Surrogate-model predictions

Task: estimate the estimated r²SCAN+rVV10 result for a film of Pm-3m NiAl(110) on P-3m1 Ni₂In₃(10-10).
Answer: ideal work of separation 2.4 J/m^2

Task: estimate the estimated r²SCAN+rVV10 result for Pm-3m LaPb3(110) on F-43m BN(110) (remark: this method failed a lab check: work of separation).
Answer: ideal work of separation 1 J/m^2

Q: What does estimated r²SCAN+rVV10 give for a film of I4₁/a SrZnF₄(101) on P-3m1 Ag₂BaS₂(10-11)?
A: The ideal work of separation is 0.8 J/m^2.

Task: estimate the estimated r²SCAN+rVV10 result for the interface between Ce(111) and Zr-terminated Zr₂SnC(0001) (remark: this method has passed no lab check, and failed one on pairs that react).
Answer: ideal work of separation 2.7 J/m^2

Q: What does estimated r²SCAN+rVV10 give for a film of Fm-3m Rb₂SnCl₆(100) on Pmmn CrSBr(001)?
A: The ideal work of separation is 0.2 J/m^2.

Task: estimate the estimated r²SCAN+rVV10 result for P-3m1 SiTe2(10-10) on R3m ZrCl2(0001) (remark: this method failed a lab check: work of separation).
Answer: ideal work of separation 0.2 J/m^2

Task: estimate the estimated r²SCAN+rVV10 result for the interface between K(110) and bixbyite-structured In₂O₃(110) (remark: this method failed a lab check: a work of adhesion's change between two substrates).
Answer: ideal work of separation 1.3 J/m^2

Q: What does estimated r²SCAN+rVV10 give for a film of Fm-3m LaTe(100) on P-3m1 HfSe₂(0001) (remark: this method failed a lab check: work of separation)?
A: The ideal work of separation is 1 J/m^2.